Surrogate-model predictions

NbAu2(11-20) (P6/mmm)/sodium(100) (Im-3m) was studied in ML-predicted r2SCAN+rVV10, where its work of separation W_sep equals 1.6 J/m^2. I4/m Ti5Te4(100) on Pm-3m YAg(110) was studied in ML-predicted r2SCAN+rVV10, where its work of separation W_sep equals 1.1 J/m^2. Within ML-predicted r2SCAN+rVV10, rubidium chloride (100) (Fm-3m)/indium germanate (010) (C2/m) is found to have a work of separation W_sep of 0.7 J/m^2. I4/mcm Hf2Ge(112) on P63/mmc V2AlC(0001) was studied in ML-predicted r2SCAN+rVV10, where its work of separation W_sep equals 4.1 J/m^2. Within ML-predicted r2SCAN+rVV10, neodymium oxide (0001) (P-3m1)/aluminum tetraoxycarbide (110) (Cmc21) is found to have a work of separation W_sep of 1.5 J/m^2. Ba2NF(0001) (R-3m)/Ca2AsI(0001) (R-3m) was studied in ML-predicted r2SCAN+rVV10, where its work of separation W_sep equals 0.3 J/m^2. Within ML-predicted r2SCAN+rVV10, P42/mnm FeF2(110) on Fmmm Rb2P3(111) is found to have a work of separation W_sep of 0.8 J/m^2. gallium phosphide (111)B (F-43m)/titanium dioxide (100) (P42/mnm) was studied in ML-predicted r2SCAN+rVV10, where its work of separation W_sep equals 0.6 J/m^2. Within ML-predicted r2SCAN+rVV10, Fm-3m VN(100) on P42/mnm GeO2(100) (remark: this method failed a lab check: work of separation) is found to have a work of separation W_sep of 1.3 J/m^2. Within ML-predicted r2SCAN+rVV10, C2/m Pt3Si(10-1) on Pnnm Pd2B(101) is found to have a work of separation W_sep of 2.8 J/m^2. ruthenium(10-10) (P63/mmc)/platinum digermanide (101) (Pnnm) was studied in ML-predicted r2SCAN+rVV10, where its work of separation W_sep equals 3.7 J/m^2. tin selenide (100) (Pnma)/silver iodide (111)B (F-43m) was studied in ML-predicted r2SCAN+rVV10, where its work of separation W_sep equals 0.4 J/m^2. Within ML-predicted r2SCAN+rVV10, Pnnm PtGe2(101) on Pm-3m RbCaF3(110) (remark: this method failed a lab check: work of separation) is found to have a work of separation W_sep of 0.6 J/m^2. Within ML-predicted r2SCAN+rVV10, Im-3m W(111) on C2/m Gd3BiO3(20-1) (remark: this method failed a lab check: work of separation) is found to have a work of separation W_sep of 3.1 J/m^2. Hf2N2S(0001) (P-3m1)/calcium sulfate (100) (Cmcm) was studied in ML-predicted r2SCAN+rVV10, where its work of separation W_sep equals 0.8 J/m^2. Within ML-predicted r2SCAN+rVV10, terbium(10-10) (P63/mmc)/zirconium monotelluride (10-11) (P-6m2) is found to have a work of separation W_sep of 2.2 J/m^2. the nickel(111)/diamond-structured carbon(001) interface was studied in ML-predicted r2SCAN+rVV10 (remark: this method failed its lab check), where its work of separation W_sep equals 3.6 J/m^2. R-3m RbNdS2(0001) on F-43m AlAs(111)A was studied in ML-predicted r2SCAN+rVV10, where its work of separation W_sep equals 0.3 J/m^2. Pt(111) on TiSi2(010) (C49 structure) was studied in ML-predicted r2SCAN+rVV10 (remark: this method has passed no lab check, and failed one on pairs that react), where its work of separation W_sep equals 4.9 J/m^2. Within ML-predicted r2SCAN+rVV10, AgLaOS(001) (P4/nmm)/rubidium calcium fluoride (100) (Pm-3m) is found to have a work of separation W_sep of 0.7 J/m^2. niobium-tin(111) (Pm-3n)/tantalum dioxide (100) (P42/mnm) was studied in ML-predicted r2SCAN+rVV10, where its work of separation W_sep equals 1.9 J/m^2. R-3m HgIn(11-20) on P63/mmc Zr(0001) was studied in ML-predicted r2SCAN+rVV10, where its work of separation W_sep equals 2.6 J/m^2. Within ML-predicted r2SCAN+rVV10, molybdenum dioxide (001) (P42/mnm)/dicobalt boride (110) (I4/mcm) is found to have a work of separation W_sep of 2.7 J/m^2. I-42m Cu2CdSiTe4(001) on P-3m1 SrMg2As2(10-11) was studied in ML-predicted r2SCAN+rVV10, where its work of separation W_sep equals 0.6 J/m^2. SrMg(110) (Pm-3m)/cobalt aluminide (110) (Pm-3m) was studied in ML-predicted r2SCAN+rVV10, where its work of separation W_sep equals 2.1 J/m^2. Within ML-predicted r2SCAN+rVV10, zirconium(10-10) (P63/mmc)/titanium dioxide (101) (I41/amd) (remark: this method failed a lab check: work of separation) is found to have a work of separation W_sep of 2.9 J/m^2. Within ML-predicted r2SCAN+rVV10, ScPt(110) (Pm-3m)/LaZn5(10-10) (P6/mmm) is found to have a work of separation W_sep of 2.4 J/m^2. Rb2PtC2(10-10) (P-3m1)/strontium telluride (100) (Fm-3m) was studied in ML-predicted r2SCAN+rVV10, where its work of separation W_sep equals 0.2 J/m^2. zinc(0001) (P63/mmc)/trinickel silicide (111) (Pm-3m) was studied in ML-predicted r2SCAN+rVV10, where its work of separation W_sep equals 2.9 J/m^2. diiridium phosphide (110) (Fm-3m)/scandium trialuminide (100) (Pm-3m) was studied in ML-predicted r2SCAN+rVV10, where its work of separation W_sep equals 4.2 J/m^2. aluminum arsenide (110) (F-43m)/neodymium(III) sulfide (101) (Pnma) was studied in ML-predicted r2SCAN+rVV10, where its work of separation W_sep equals 0.6 J/m^2. the tungsten(110)/Sr-terminated strontium hafnate (010) interface was studied in ML-predicted r2SCAN+rVV10 (remark: this method failed a lab check: a work of adhesion's change between two substrates), where its work of separation W_sep equals 1.2 J/m^2.